Ca2YIn in P4mm, #99 by ML-r2SCAN+rVV10 -> bulk modulus B0 31.6 GPa
Mg2CdSnS4 in I-42m, (001) surface, from the bulk band edges by ML-HSE -> ionization potential (IP) 5.55 eV
Sc3Fe5 in Im-3m, #229 by ML-r²SCAN -> G 45.5 GPa
amorphous ZrO2–Lu2O3–HfO2 (75.4 mol% ZrO2, 14.3 mol% Lu2O3, 10.3 mol% HfO2) by ML-r2SCAN+rVV10 (remark: a learned potential made the glass) -> Young's modulus 135 GPa
Sc3Rh2S in Immm by ML-GGA-PBEsol -> estimated E_gap 0.00 eV
Ag2CdSnSe3S in Cm, #8, point defect Co_{Cd} by ML-DD-RSH-CAM (remark: further charges may be stable) -> (+1/0) charge transition level above the VBM 0.14 eV
Fm-3m Cs2SnCl6(110) on Cmcm CaPtO3(010) by ML-r2SCAN+rVV10 with HSE06 band edges -> valence band lineup (Cs2SnCl6 measured from CaPtO3) -2.37 eV
CuBr2O6 (010) in Pmn2_1, #31 by ML-r2SCAN+U -> E_surf 0.22 J m⁻²